ML-r²SCAN predicts that orthorhombic Na3Lu2Ti5Zn5H5O20 [P212121, orthorhombic] has an electronic contribution to the dielectric constant of 4.1.